Crystal, Space group, System, Functional, Remark, Result
(015) Fr1 Hg1 Po1 surface, "Immm, no. 71", -, ML-r2SCAN+rVV10, -, surface energy 0.25 J/m2
O24 P6 Sr1 Zr4, "R-3, no. 148", "Sr–Zr antisite pair, charge: 0", ML-r2SCAN, -, energy to exchange two nearby atoms 3.66 eV
Na2PuI6, C2/m, -, ML-HSE06, -, predicted band gap 1.29 eV
iron, "P63/mmc, no. 194", isolated Mo solute atom, ML-r2SCAN, -, heat of solution from its element 0.32 eV
amorphous Nb84Si16 oxide, -, -, ML-r2SCAN+rVV10, a learned potential made the glass, Young's modulus 62 GPa
silver ditungstate, "P-1, no. 2", Cr dopant on a W site (CrW), ML-r2SCAN with HSE06 band edges, further charges may be stable, transition level above valence band (0/-1) 1.28 eV
Ga1 In1 S1 Te1, "P3m1, no. 156", -, ML-r2SCAN+rVV10, -, hole mass 0.35 m_e
P4 Si3, "I-42m, no. 121", temperature: 300, ML-r2SCAN, -, mean lattice thermal conductivity with one isotope of each element at 300 K by the Boltzmann equation in r2SCAN 40 W/(m K)
PbSnO3/Y0.5Bi0.5Sc0.25Lu0.75O3 on SrZr0.5Ti0.5O3(001), -, -, an ML model of a dielectric-dependent hybrid + spin-orbit coupling, this method failed a lab check, electron barrier from the first layer into the second 1.65 eV
Ba7 Sb1 Te5, "Cmcm, no. 63", -, ML-r2SCAN+rVV10, -, bulk modulus 28.6 GPa
SnAs2N4, Cmm2, -, ML-r2SCAN, -, predicted band gap 2.21 eV
(011) Ge5 Rh6 Se1 surface, "P21/m, no. 11", -, ML-r2SCAN, -, surface energy 1.35 J/m2
Mg3Rh2Cu, Cmmm, -, ML-r2SCAN, -, plasma frequency 4.99 eV
Mg1 S3, "P-421m, no. 113", Sb dopant on a S site (SbS), ML-HSE06, further charges may be stable, transition level above valence band (+1/0) 0.84 eV
non-crystalline Ge0.53Sb0.47, -, -, ML-r2SCAN+D3, a learned potential made the glass, formation energy -0.02 eV/atom
Ga1 Ge2 In1 Sn1 Te1, "Pmma, no. 51", -, ML-HSE06, -, predicted band gap 0.19 eV
AsS2(100) (P21) covered by ScRh3(100) (Pm-3m), -, -, ML-r2SCAN+rVV10, this method failed a lab check, work of separation 3.48 J/m²
β-AlScO3/β-Ga1.5Al0.5O3 heterostructure on a (010) β-AlGaO3 substrate, -, -, an ML model of a dielectric-dependent hybrid + spin-orbit coupling, this method failed a lab check, electron barrier from the first layer into the second -1.38 eV
ScGeBO5, P-1, -, ML-r2SCAN, -, shear modulus 102 GPa
a-SiO2/a-HfO2 (oxide layer: 75% Pr + 25% Y), -, -, ML-r2SCAN, a learned potential made the glass; this method failed a lab check; the HfO2 is largely crystalline, threshold shift -0.572 V
(221) Au1 F5 Hg1 surface, "P-1, no. 2", -, ML-r2SCAN+rVV10, -, surface energy 0.34 J/m2
Er2Pt on a gallium nitride (10-10) substrate, -, -, ML-r2SCAN with HSE06 band edges, this method failed a lab check; 4f levels left out, electron barrier 0.87 eV
silver indium sulfide, "Pna21, no. 33", "Ag–In antisite pair, charge: 0", ML-r2SCAN+rVV10, -, energy to exchange two nearby atoms 1.11 eV
non-crystalline Se0.29Te0.26Sb0.25As0.2, -, -, ML-r2SCAN+D3, a learned potential made the glass, formation energy -0.03 eV/atom